Machine-learning estimates for real and hypothetical materials (not simulated directly):

Task: estimate the ML-DFT-r2SCAN result for Cr₂Cu₂O₅ [C2/m, No. 12] (300 K).
Answer: κ_L at 100 nm grain size 7.4 W/(m·K)

Task: estimate the ML-DFT-r2SCAN result for Ac₃SiN₄F [I4/mcm, No. 140] (300 K).
Answer: κ_L at 100 nm grain size 1.79 W/(m·K)

Task: estimate the ML-DFT-r2SCAN result for Sr₃BiGaO₆ [P2₁/c, No. 14] (300 K).
Answer: κ_L at 100 nm grain size 2.07 W/(m·K)

Task: estimate the ML-r2SCAN+U result for AgMnF₅ [P2₁2₁2₁, No. 19] (300 K).
Answer: κ_L at 100 nm grain size 0.97 W/(m·K)